1. tetragonal YSi2 (001) on a SnS (100) substrate: ML-r2SCAN+rVV10 (remark: this method failed a lab check) work per unit area to separate the interface into two free surfaces 0.5 J m-2
2. Cmc21 Al4CO4(110) on I41/amd HfSiO4(110): ML-r2SCAN+rVV10 (remark: this method failed a lab check) work per unit area to separate the interface into two free surfaces 1.2 J m-2
3. PrMg (100) on a BaTe (100) substrate: ML-r2SCAN+rVV10 (remark: this method failed a lab check) work per unit area to separate the interface into two free surfaces 0.8 J m-2
4. Pm-3m HfIr3(100) on Fm-3m NbC(100): ML-r2SCAN+rVV10 (remark: this method failed a lab check) work per unit area to separate the interface into two free surfaces 3.8 J m-2
5. Fe3Al (111) on an InN (0001)B substrate, fit 2: ML-r2SCAN+rVV10 (remark: this method failed a lab check) work per unit area to separate the interface into two free surfaces 3.7 J m-2
6. rhombohedral CuAlO2 (01-12) on a Co2FeAl (110) substrate: ML-r2SCAN+rVV10 (remark: this method failed a lab check) work per unit area to separate the interface into two free surfaces 1.7 J m-2
7. Fm-3m Rh(111) on F-43m BAs(111)B, fit 3: ML-r2SCAN+rVV10 (remark: this method failed a lab check) work per unit area to separate the interface into two free surfaces 3.2 J m-2
8. P63/mmc GaS(0001) on P-3m1 Hf2N2S(0001): ML-r2SCAN+rVV10 (remark: this method failed a lab check) work per unit area to separate the interface into two free surfaces 0.3 J m-2
9. Pca21 ZrO2(210) on P21/m HfSe3(10-1): ML-r2SCAN+rVV10 (remark: this method failed a lab check) work per unit area to separate the interface into two free surfaces 0.8 J m-2
10. CuAl2 (211) on a Cu3Ge (100) substrate: ML-r2SCAN+rVV10 (remark: this method failed a lab check) work per unit area to separate the interface into two free surfaces 2.4 J m-2
11. TiSi2 (010) (Cmcm) on a ZnSe (110) substrate: ML-r2SCAN+rVV10 (remark: this method failed a lab check) work per unit area to separate the interface into two free surfaces 1.4 J m-2
12. Zr (0001) on a Si2CN4 (100) substrate: ML-r2SCAN+rVV10 (remark: this method failed a lab check) work per unit area to separate the interface into two free surfaces 2.7 J m-2
13. La2Si2O7 (011) on a Cu3TaS4 (110) substrate: ML-r2SCAN+rVV10 (remark: this method failed a lab check) work per unit area to separate the interface into two free surfaces 1.0 J m-2
14. BiO2 (111) on a MoSe2 (0001) substrate: ML-r2SCAN+rVV10 (remark: this method failed a lab check) work per unit area to separate the interface into two free surfaces 0.4 J m-2
15. P6/mmm YB2(10-10) on Cmc21 Si2N2O(100): ML-r2SCAN+rVV10 (remark: this method failed a lab check) work per unit area to separate the interface into two free surfaces 3.8 J m-2
16. TbMg (100) on a BiTaO4 (010) substrate: ML-r2SCAN+rVV10 (remark: this method failed a lab check) work per unit area to separate the interface into two free surfaces 3.9 J m-2